crystalline Ag3Re in contact with HfO2 was studied in ML-r²SCAN (remark: a learned potential made the glass), where its work of adhesion Wad for rigid separation equals 0.85 J/m2.

crystalline TiAlN2 in contact with ZrO2, interfacial oxygen 2 nm⁻² was studied in ML-r²SCAN (remark: a learned potential made the glass), where its work of adhesion Wad for rigid separation equals 4.24 J/m2.

Ru3Si in contact with Al2O3 was studied in ML-r²SCAN (remark: a learned potential made the glass), where its work of adhesion Wad for rigid separation equals 1.41 J/m2.

Within ML-r²SCAN, crystalline Hf3MoN4 in contact with Al2O3, interfacial oxygen 2 nm⁻² (remark: a learned potential made the glass) is found to have a work of adhesion Wad for rigid separation of 3.93 J/m2.

V3Nb in contact with Al2O3, interfacial oxygen 2 nm⁻² was studied in ML-r²SCAN (remark: a learned potential made the glass), where its work of adhesion Wad for rigid separation equals 2.75 J/m2.

crystalline Mo3TiN4 in contact with ZrO2 was studied in ML-r²SCAN (remark: a learned potential made the glass), where its work of adhesion Wad for rigid separation equals 2.19 J/m2.

crystalline WN in contact with ZrO2, interfacial oxygen 4.5 nm⁻² was studied in ML-r²SCAN (remark: a learned potential made the glass), where its work of adhesion Wad for rigid separation equals 4.22 J/m2.

crystalline HfCo on amorphous HfO2 was studied in ML-r²SCAN (remark: a learned potential made the glass), where its work of adhesion Wad for rigid separation equals 3.90 J/m2.

Mg3Hf in contact with ZrO2, interfacial oxygen 7 nm⁻² was studied in ML-r²SCAN (remark: a learned potential made the glass), where its work of adhesion Wad for rigid separation equals 3.33 J/m2.

Within ML-r²SCAN, largely disordered Re3Ga on amorphous HfO2 (remark: a learned potential made the glass) is found to have a work of adhesion Wad for rigid separation of 1.85 J/m2.

largely disordered Zr3Cu in contact with ZrO2 was studied in ML-r²SCAN (remark: a learned potential made the glass), where its work of adhesion Wad for rigid separation equals 4.30 J/m2.

Within ML-r²SCAN, crystalline Zr3GaN4 in contact with ZrO2 (remark: a learned potential made the glass) is found to have a work of adhesion Wad for rigid separation of 2.42 J/m2.

Within ML-r²SCAN, NbRu in contact with HfO2, interfacial oxygen 4.5 nm⁻² (remark: a learned potential made the glass) is found to have a work of adhesion Wad for rigid separation of 3.22 J/m2.

Mg3Ti in contact with HfO2, interfacial oxygen 7 nm⁻² was studied in ML-r²SCAN (remark: a learned potential made the glass), where its work of adhesion Wad for rigid separation equals 3.22 J/m2.

crystalline VWN2 in contact with HfSiO4 was studied in ML-r²SCAN (remark: a learned potential made the glass), where its work of adhesion Wad for rigid separation equals 1.27 J/m2.

crystalline Mo3NbN4 in contact with HfO2, interfacial oxygen 7 nm⁻² was studied in ML-r²SCAN (remark: a learned potential made the glass), where its work of adhesion Wad for rigid separation equals 3.71 J/m2.

Within ML-r²SCAN, Rh3Cr in contact with Al2O3 (remark: a learned potential made the glass) is found to have a work of adhesion Wad for rigid separation of 1.54 J/m2.

Within ML-r²SCAN, CdNb in contact with ZrO2, interfacial oxygen 4.5 nm⁻² (remark: a learned potential made the glass) is found to have a work of adhesion Wad for rigid separation of 2.69 J/m2.

Within ML-r²SCAN, AlIn in contact with ZrO2 (remark: a learned potential made the glass) is found to have a work of adhesion Wad for rigid separation of 1.45 J/m2.

Si3Ta in contact with HfO2 was studied in ML-r²SCAN (remark: a learned potential made the glass), where its work of adhesion Wad for rigid separation equals 1.77 J/m2.

CoTl in contact with ZrO2, interfacial oxygen 2 nm⁻² was studied in ML-r²SCAN (remark: a learned potential made the glass), where its work of adhesion Wad for rigid separation equals 1.07 J/m2.

Ba3Fe in contact with HfO2 was studied in ML-r²SCAN (remark: a learned potential made the glass), where its work of adhesion Wad for rigid separation equals 2.41 J/m2.

Within ML-r²SCAN, AgTa in contact with HfO2, interfacial oxygen 7 nm⁻² (remark: a learned potential made the glass) is found to have a work of adhesion Wad for rigid separation of 2.90 J/m2.

crystalline Hf3Mo in contact with HfO2, interfacial oxygen 7 nm⁻² was studied in ML-r²SCAN (remark: a learned potential made the glass), where its work of adhesion Wad for rigid separation equals 3.14 J/m2.